Approximate values: calculated results with some random noise added.

System: diffusion of the Mo_Ta-V_Ta complex in tantalum nitride (#187, WC-type); functional: approximate DFT (r2SCAN); upper bound on the 3D migration barrier: about 4.06 eV.
Using approximate hybrid DFT (HSE06), we find that the metastable acceptor level (0/−) below E_c for the complex formed by a P-for-Si substitution and an As-for-Si substitution (P_Si–As_Si) in low quartz (silica) (remark: the host may rearrange around As_Si–P_Si(0)) is 0.33 eV.
Applied to the complex formed by interstitial Si and a substitutional Au impurity (Si_i–Au_Si) in silicon (remark: Au_Si–Si_i(0) has rearranged away from the named sites), approximate hybrid DFT (HSE06) gives the E_b (neutral defects, isolated defects minus complex) as about 3.12 eV.
For reference, the approximate DFT (r2SCAN) work of separation with slabs frozen at the interface geometry for a Co3Ta electrode on a-SiO2 (remark: a learned potential made the glass) is about 1.02 J/m^2.
The approximate HSE06 + SOC prediction for the electron SBH shift of the P_Si defect coordinated to 2 Ge and 2 Si at site 1 in plane 5 of Si0.5Ge0.5/a-Ti0.33(Si,Ge)0.67 junction sample 2 is about -1.3 eV.
Entry for the complex formed by a W-for-Hf substitution and a Sr-for-Hf substitution (W_Hf–Sr_Hf) in monoclinic hafnium oxide (remark: the host may rearrange around Sr_Hf(0)): approximate hybrid DFT (HSE06) E_b (neutral defects, isolated defects minus complex) = about 5.26 eV.
The approximate hybrid DFT (HSE06) E_b (N_C^+ + V_C^0 → (N_C-V_C)^+, isolated defects minus complex) for N on C's site next to a vacancy of C in 3C-SiC (F-43m) is 0.1 eV.
Approximate r2SCAN+rVV10 with HSE06 band edges puts the Φ_Bp for I4_1/a barium tungstate (001) contacted by P-3m1 Co2AlSi2 (01-11) (remark: this method failed a lab check: a barrier's change between two metals on one substrate) at about 4.83 eV.
For reference, the approximate DFT (r2SCAN) upper bound on the 3D migration barrier for diffusion of the S_Se-V_Se complex in tungsten diselenide (#194, bulk 2H, charge state 0) is about 6.18 eV.
For the complex formed by a H interstitial defect and a vacancy on the O sublattice (H_i–V_O) in zircon (ZrSiO4), we find the approximate hybrid DFT (HSE06) E_b (neutral defects, isolated defects minus complex) to be 2.22 eV.
Q: What is the approximate r2SCAN with HSE06 band edges Φ_Bp for a rhenium/α-Ga2O3 (0001) Schottky junction (remark: this method failed its lab check)? A: 3.84 eV.
The approximate DFT (r2SCAN) result for the E_mig within the (0 0 1) plane of diffusion of interstitial P in tungsten diselenide (#194, bulk 2H, charge state +1) (remark: r2SCAN's barrier changed by +0.12 eV from the smaller supercell to the larger, so it may not be converged in the cell's size; At the lowest form or the saddle a carrier is only weakly bound, and spreads over much of the supercell) is 1.2 eV.
Based on approximate dielectric-dependent hybrid + SOC, the valence band offset of SrZr0.75Hf0.25O3 with respect to KTaO3 for the interface of SrZrxHf1−xO3 (x = 0.75) with potassium tantalate on a (001) SrZr0.75Hf0.25O3 substrate is estimated at -0.61 eV.
Based on approximate dielectric-dependent hybrid + SOC, the conduction band offset of Ca0.5Pb0.5Hf0.5Ge0.5O3 with respect to SrTiO3 for the interface of strontium titanate with Ca0.5Pb0.5Hf0.5Ge0.5O3 on a (001) SrTiO3 substrate (remark: this method failed a lab check: barrier for electrons) is estimated at about 2.01 eV.
For the energy of the substitutional solute deep inside the Si region, relative to the primary interface site of the Ge/Si(111) heterojunction with Zn on an interfacial Ge or Si site (incorporated dose: 1.95x10^14 at/cm2), approximate DFT (r2SCAN) yields about 0.8 eV.
In the approximate hybrid DFT (HSE06) description of C on O's site next to interstitial H in HfO2 (Pca21) (remark: the host may rearrange around C_O–H_i(+7); C_O–H_i(+7) may not be converged; the host may rearrange around C_O(+6); C_O(+6) may not be converged), the E_b (Fermi level at the host's own trapped hole's level, isolated defects minus complex) is -0.93 eV.
For the valence band offset of GaAs0.8125P0.1875 with respect to In0.3125Ga0.6875P of the interface of GaAs1−xPx (x = 0.1875) with InxGa1−xP (x = 0.3125) on a (001) AlAs0.1875P0.8125 substrate, approximate HSE06 + SOC yields about 0.43 eV.
System: amorphous Ti0.8Hf0.2O2 on monolayer WSe2 (remark: a learned potential made the glass; this method failed its lab check); functional: approximate r2SCAN with hybrid band edges; valence band offset (barrier for holes from WSe2 into Ti0.8Hf0.2O2): about 2.97 eV.
